Surrogate-model predictions for real and hypothetical materials

With ML-r2SCAN+rVV10, we obtain for La<sub>2</sub>ZnTe [R-3m] a reflectance R(λ<sub>dip</sub>) of 28.6 %.

With ML-r2SCAN meta-GGA, we obtain for Ag<sub>7</sub>Al<sub>3</sub> [Amm2] a reflectance R(λ<sub>dip</sub>) of 64.5 %.

Calculations on BaRhAuBi [P4/nmm] with ML-r2SCAN meta-GGA yield a reflectance R(λ<sub>dip</sub>) of 33.4 %.

Calculations on GaAu<sub>3</sub> [I4/mmm] with ML-r2SCAN meta-GGA yield a reflectance R(λ<sub>dip</sub>) of 60.7 %.

Calculations on TiHfAl [I4mm] with ML-r2SCAN meta-GGA yield a reflectance R(λ<sub>dip</sub>) of 50.1 %.

Calculations on Hf<sub>4</sub>Zn<sub>4</sub>Ni<sub>3</sub>PdAu<sub>4</sub> [F-43m] with ML-r2SCAN meta-GGA yield a reflectance R(λ<sub>dip</sub>) of 39.8 %.

With ML-r2SCAN meta-GGA, we obtain for Cu<sub>5</sub>Al<sub>3</sub> [Cmmm] a reflectance R(λ<sub>dip</sub>) of 53.8 %.

With ML-r2SCAN meta-GGA, we obtain for YSc<sub>2</sub>Ni<sub>13</sub>Au<sub>9</sub> [P3m1] a reflectance R(λ<sub>dip</sub>) of 50.8 %.

With ML-r2SCAN meta-GGA, we obtain for Ba<sub>2</sub>PtIn<sub>5</sub> [Cmcm] a reflectance R(λ<sub>dip</sub>) of 52.9 %.

Calculations on Zr<sub>2</sub>Mn [I4/mmm] with ML-r2SCAN meta-GGA yield a reflectance R(λ<sub>dip</sub>) of 49.0 %.

With ML-r2SCAN meta-GGA, we obtain for In<sub>2</sub>Si<sub>3</sub>PdO<sub>3</sub> [R3m] a reflectance R(λ<sub>dip</sub>) of 29.6 %.

With ML-r2SCAN meta-GGA, we obtain for Mg<sub>2</sub>NiSb<sub>3</sub>Ge<sub>4</sub> [P-4m2] a reflectance R(λ<sub>dip</sub>) of 53.9 %.

Calculations on Pt<sub>5</sub>Ni<sub>3</sub> [I-4m2] with ML-r2SCAN meta-GGA yield a reflectance R(λ<sub>dip</sub>) of 65.1 %.

Calculations on Mg<sub>3</sub>Ta<sub>3</sub>W<sub>2</sub>Au<sub>4</sub> [C222] with ML-r2SCAN meta-GGA yield a reflectance R(λ<sub>dip</sub>) of 52.8 %.

Calculations on Ba<sub>2</sub>Ca<sub>2</sub>Zn<sub>3</sub>In [R-3m] with ML-r2SCAN meta-GGA yield a reflectance R(λ<sub>dip</sub>) of 53.3 %.

Calculations on LaLuAg<sub>2</sub>As<sub>4</sub> [P4mm] with ML-r2SCAN meta-GGA yield a reflectance R(λ<sub>dip</sub>) of 39.1 %.

With ML-r2SCAN meta-GGA, we obtain for Sc3Pt4Mg [R-3m] a reflectance R(λ<sub>dip</sub>) of 23.6 %.

With ML-r2SCAN+rVV10, we obtain for Y<sub>7</sub>PuPd<sub>8</sub>Se<sub>4</sub> [R-3m] a reflectance R(λ<sub>dip</sub>) of 33.4 %.

Calculations on Lu<sub>6</sub>InSe<sub>5</sub> [C2/m] with ML-r2SCAN+rVV10 yield a reflectance R(λ<sub>dip</sub>) of 30.3 %.

With ML-r2SCAN meta-GGA, we obtain for Sc<sub>8</sub>Te<sub>4</sub>Br<sub>3</sub>S [R-3m] a reflectance R(λ<sub>dip</sub>) of 22.4 %.

With ML-r2SCAN meta-GGA, we obtain for Sr<sub>2</sub>Ru<sub>3</sub>Ir [P6<sub>3</sub>/mmc] a reflectance R(λ<sub>dip</sub>) of 54.2 %.

With ML-r2SCAN+rVV10, we obtain for PtTeSe [P3m1] a reflectance R(λ<sub>dip</sub>) of 56.5 %.

Calculations on TiWTc<sub>2</sub> [Fm-3m] with ML-r2SCAN meta-GGA yield a reflectance R(λ<sub>dip</sub>) of 56.7 %.

With ML-r2SCAN+rVV10, we obtain for LaSiBi<sub>2</sub> [C222<sub>1</sub>] a reflectance R(λ<sub>dip</sub>) of 51.2 %.

With ML-r2SCAN meta-GGA, we obtain for KPt<sub>4</sub>Ga<sub>4</sub> [I422] a reflectance R(λ<sub>dip</sub>) of 43.2 %.

Calculations on Ba2InZrO6 [P4/mmm] with ML-r2SCAN meta-GGA yield a reflectance R(λ<sub>dip</sub>) of 1.5 %.

With ML-r2SCAN meta-GGA, we obtain for NbV<sub>14</sub>Fe<sub>7</sub>Cu<sub>11</sub> [Pmm2] a reflectance R(λ<sub>dip</sub>) of 53.7 %.

Calculations on Sr<sub>4</sub>Sn<sub>2</sub>Bi<sub>5</sub> [P2/m] with ML-r2SCAN+rVV10 yield a reflectance R(λ<sub>dip</sub>) of 45.7 %.

With ML-r2SCAN meta-GGA, we obtain for Ca2Cu3Ga2 [C2/m] a reflectance R(λ<sub>dip</sub>) of 47.8 %.

With ML-r2SCAN meta-GGA, we obtain for Sr<sub>3</sub>Ca<sub>4</sub>Al<sub>9</sub>Cu<sub>3</sub> [I4<sub>1</sub>/a] a reflectance R(λ<sub>dip</sub>) of 52.6 %.

Calculations on BaRhSiN [P4/nmm] with ML-r2SCAN meta-GGA yield a reflectance R(λ<sub>dip</sub>) of 30.3 %.

Calculations on Ba2Sc4InBi3 [P-4m2] with ML-r2SCAN+rVV10 yield a reflectance R(λ<sub>dip</sub>) of 35.6 %.